Formula  Space group  Method  Absorptive part of the interband relative permittivity at 0.5 eV
Y3Ca2Ag  #71  ML-DFT-r2SCAN  61